Learned estimates of DFT results for possibly hypothetical materials

Calculations on Bi5Sn2Y2O13 (space group P-31m) with ML-r²SCAN yield a bulk modulus of 70 GPa. Calculations on zirconium ruthenium phosphide (space group P-62m) with ML-r²SCAN yield a mean linear thermal expansion at 300 K of 8.5 ppm/K. With ML-HSE06, on the structure from r2SCAN+U, we obtain for Gd3CuO6 (space group Cmmm) an electronic permittivity of 4.82. Calculations on Re diffusion via vacancies in W2Tc3Re3CN (space group P-6m2) (path: the easiest) with ML-r2SCAN on a learned potential's paths yield a migration barrier of 3.04 eV. Calculations on TiV2B3PtO10 (space group P-3m1) with ML-r²SCAN yield a bulk modulus of 204 GPa. Calculations on melt-quenched amorphous Al0.49Ca0.42Ti0.09O1.2N0.09 with ML-r2SCAN+rVV10 (remark: a learned potential made the glass) yield a Young's modulus of 97 GPa. Calculations on a Li-for-Ga substitution in gallium phosphide (space group F-43m) (growth conditions most conducive to defect formation) with ML-r2SCAN with HSE06 band edges (remark: further charges may be stable) yield a formation energy with Fermi level in mid gap of 1.25 eV. With ML-r²SCAN, we obtain for amorphous P52N28Zn13Al7 oxide (remark: a learned potential made the glass) a static dielectric constant of 6.41. With ML-r2SCAN+rVV10 with HSE06 band edges, we obtain for W(110) on GaPO4(01−12) (berlinite structure) an electron barrier of 2.50 eV. With ML-r2SCAN+rVV10, we obtain for CdBa3O4(0001) surface (space group R-3c) a surface energy of 0.75 J/m². Calculations on Bi4Ca4BaTe11 (space group I-4) with ML-r2SCAN and r2SCAN+rVV10 yield a static permittivity of 44.8. Calculations on largely disordered Al3Hf on an a-Al2O3 substrate, with 2 interfacial O atoms per nm² with ML-r²SCAN (remark: a learned potential made the glass; this method failed a lab check) yield an effective work function of 3.56 eV. Calculations on RbLaS2 (0001) grown on rhombohedral MoS2 (0001) with ML-r2SCAN+rVV10 with HSE06 band edges yield a valence offset (film less substrate) of 0.76 eV. With ML-r2SCAN+rVV10, we obtain for melt-quenched amorphous WO3-In2O3-Ga2O3 (molar ratio 51.9:25.9:22.2) (remark: a learned potential made the glass) a density of 6.15 g/cm³. Calculations on KTaO3/Ba0.5Sr0.5Sn0.5Ti0.5O3 on Ba0.5Sr0.5Sn0.25Ge0.75O3(001) with an ML model of a dielectric-dependent hybrid + SOC (remark: this method failed a lab check) yield a hole barrier from the first layer into the second of 0.05 eV. Calculations on MnRbF6 (space group P-1) with ML-HSE yield an estimated band gap of 1.59 eV. With ML-r²SCAN, we obtain for CaCu (space group C2/m) a bulk modulus of 37.5 GPa. Calculations on a film of Cu (111) on AlSb (110) with ML-r2SCAN+rVV10 (remark: this method failed a lab check) yield a work of separation of 1.71 J/m². With ML-r²SCAN, we obtain for Ta3ScBa4O13 (space group R3m) a mean lattice thermal conductivity with one isotope of each element at 300 K by the Boltzmann equation in r2SCAN of 3.8 W/(m K). Calculations on Se migration by the interstitial mechanism in CdZn7Se8 (space group F-43m) (path: the easiest) with ML-r2SCAN on a learned potential's paths yield a migration barrier of 0.28 eV. Calculations on a neutral Al vacancy in orthorhombic β-lithium aluminate (Al-rich) with ML-r²SCAN yield a defect formation energy of 13.32 eV. With ML-r²SCAN, we obtain for In2MgCa (space group Pnma) a plasma frequency of 3.04 eV. Calculations on largely disordered SrY on an a-Al2O3 substrate with ML-r²SCAN (remark: a learned potential made the glass; this method failed a lab check) yield an effective work function of 3.17 eV. With ML-r²SCAN, we obtain for GaRuNiMn(100) surface (space group F-43m) a surface energy of 2.40 J/m².